Ca₂O₁₀Si₂SnTi [P1̄, no. 2], B on the Si site / ML-r2SCAN with HSE06 band edges (remark: further charges may be stable) / trap level Et − Ev (0/−1): 1.4 eV
a-Ti₀.₆₆Ta₀.₃₄O₂.₁₇ / ML-r2SCAN+rVV10 (remark: a learned potential made the glass) / Young's modulus: 108 GPa
fcc Ag, In at infinite dilution / ML-r2SCAN / dissolution energy from the elemental solute: -0.3 eV
NbO₆SrV [Pnc2, no. 30] / ML-r2SCAN / predicted band gap: 2.8 eV
BrClHY [R3m, no. 160] / ML-r2SCAN+rVV10 / CBM effective mass: 1.7 mₑ
MoOs/a-SiO₂ / ML-r2SCAN (remark: a learned potential made the glass; this method failed a lab check) / effective gate work function φm,eff: 4.1 eV
Fd-3m LaNi2(111) on I41/amd ThSiO4(110) / ML-r2SCAN+rVV10 with HSE06 band edges (remark: this method failed a lab check) / n-type SBH: 1.7 eV
AuGa₇P₂ [I4/mmm, no. 139] / ML-r2SCAN / predicted band gap: 0.0 eV
AsKS₂Se₂Zn [P3̄m1, no. 164] / ML-r2SCAN and r2SCAN+rVV10 / static k value: 8
Au₂O₇Rh₂ [Fd3̄m, no. 227] / ML-r2SCAN / shear modulus of elasticity: 89 GPa
Cr₅B₃ (101) covered by ZnO (112̄0) / ML-r2SCAN+rVV10 (remark: this method failed a lab check) / ideal work of separation: 2.8 J/m2
BeCd₈Te₃₂Zn₂₃ [P4̄2m, no. 111] / ML-r2SCAN+rVV10 / bulk modulus B0: 49 GPa
Al [I4̄3m, no. 217], Au at infinite dilution / ML-r2SCAN / dissolution energy from the elemental solute: -0.5 eV
GaLaSi₂ [P3̄m1, no. 164] / ML-r2SCAN / bare plasma frequency ωpl: 4.1 eV
a-Bi₆₆In₂₀S₁₄ / ML-r2SCAN+rVV10 (remark: a learned potential made the glass) / ΔEf: -0.1 eV per atom
TiN(001) on BaF2(110) (fluorite structure) / ML-r2SCAN+rVV10 with HSE06 band edges / n-type SBH: 1.9 eV